Output of a DFT surrogate for real and hypothetical materials (not calculations)

Compound & Symmetry & Case & Functional & Remark & Result \\
\hline
Cs2Cd5C12O6F12 & P-1 & - & ML-r2SCAN & - & mean electron effective mass 1.62 m_e \\
film of AgAlS2(101) on Ba2TiO4(10-1) & - & - & ML-r²SCAN+rVV10 with HSE06 band edges & - & valence offset (film less substrate) 1.62 eV \\
intermetallic LaPt5Al2(1 1 0) slab & Immm & - & ML-r2SCAN & - & work function 4.03 eV \\
glassy Zr0.44Hf0.42Ta0.14O2.07 & - & - & ML-r²SCAN with HSE06's shift & a learned potential made the glass; this method failed a lab check & predicted Tauc gap 4.98 eV \\
Ac4N2Se2S & C2/m & - & ML-r²SCAN+rVV10 & - & mean electron effective mass 0.61 m_e \\
intermetallic Sc2MgCo9 & R3m & - & ML-r2SCAN & - & formation energy -0.12 eV/atom \\
La3SbO6(1 1 1) slab & Ibca & - & ML-r2SCAN & - & ionization energy 4.56 eV \\
copper gallium oxide (CuGa2O4) & Imma & Ga_Cu + Cu_Ga antisite pair, charge: 0 & ML-r2SCAN & - & energy to exchange two nearby atoms 0.32 eV \\
Y3TaW3N8 & P63/mmc & - & ML-r2SCAN & - & bulk modulus 264 GPa \\
Er2NbTl2As2Se4 & R3m & - & ML-r²SCAN+rVV10 & 4f levels left out & predicted band gap 0.00 eV \\
KIr2Ga2 & I4/mmm & (001) surface & ML-r2SCAN & - & work function 1.71 eV \\
intermetallic Sc2Ni3(11-20) slab & P-3m1 & - & ML-r2SCAN & - & adsorption energy of OH by r2SCAN -2.36 eV \\
ordered AlIn0.75Ga0.25Ge3Rh5(0 1 1) slab & P1 & - & ML-r2SCAN & - & surface energy 1.40 J/m2 \\
R-3m SrCN2(11-20) on F-43m GaAs(110) & - & - & ML-r²SCAN+rVV10 with HSE06 band edges & - & valence offset (film less substrate) -2.29 eV \\
cubic CdS(110) on a RbH(100) substrate & - & - & ML-r²SCAN+rVV10 & this method failed a lab check & work of separation 0.63 J/m² \\
single-layer Sb2Te3 in contact with Ru(10-10) & - & - & ML-r²SCAN+rVV10 & - & unrelaxed work of separation 3.45 J/m² \\
potassium indium selenide (KInSe2) & R-3m & - & ML-HSEsol & - & predicted band gap 2.06 eV \\
glassy silicon aluminum oxynitride (Al/(Si+Al) = 0.49, N/(N+O) = 0.27) & - & - & ML-r2SCAN & a learned potential made the glass & formation energy -2.43 eV/atom \\
lithium scandium chloride (Li3ScCl6) & P2_1/c & - & ML-HSE06 & - & electronic permittivity 3.04 \\
junction between In0.75Ga0.25As0.5625P0.4375 and AlAs0.5625Sb0.4375, (110) orientation, at the in-plane lattice constant of InP & - & - & ML-HSE06 + spin-orbit coupling & this method failed a lab check & electron barrier from the first layer into the second 0.76 eV \\
GaAs covered by a-Al2Sr2O5 & - & - & ML-r²SCAN with hybrid band edges & a learned potential made the glass; this method failed a lab check & electron barrier 1.93 eV \\
film of CaMg2Sb2(0001) on tetragonal BaTiO3(100) & - & - & ML-r²SCAN+rVV10 with HSE06 band edges & - & valence offset (film less substrate) 3.48 eV \\
mercury zirconium bromide (HgZr2Br4) & C2/m & - & ML-r²SCAN+rVV10 & - & hole mass 0.80 m_e \\
MgIr2 on GaN(0001) & - & - & ML-r2SCAN & - & interface energy 1.34 J/m² \\
SrLaMgTaO6 & Pc & Li dopant on a Mg site, in the growth that favours it most & ML-r²SCAN with HSE06 band edges & further charges may be stable & formation energy with Fermi level in mid gap -0.32 eV \\
LiInSi2N4 & Pc & Zn dopant on an In site & ML-r²SCAN with HSE06 band edges & further charges may be stable & transition level above valence band (+1/0) 0.25 eV \\
BiSb7Te12 & C2/m & Si on Sb's site, in the growth that favours it most & ML-r²SCAN+rVV10 with HSE06 band edges & further charges may be stable & formation energy with Fermi level in mid gap 0.53 eV \\
glassy Te0.6Ge0.27Sn0.13 & - & - & ML-r²SCAN+rVV10 & a learned potential made the glass & Young's modulus 25.0 GPa \\
Cu(111)/spinel-structured MgGa2O4(001) interface & - & - & ML-r²SCAN+rVV10 with HSE06 band edges & - & electron barrier 1.66 eV \\
BPS4 & I222 & Ge dopant on a B site & ML-r²SCAN+rVV10 with HSE06 band edges & further charges may be stable & transition level above valence band (+1/0) 1.71 eV \\
Y2Sb6Si2B9Al9Te6 & P3 & - & ML-r²SCAN+D4 & - & bulk modulus 58 GPa \\
monolayer MoSi2N4 on Td-WTe2 & - & - & ML-r²SCAN+rVV10 with HSE06 band edges & this method failed a lab check & electron barrier 0.95 eV \\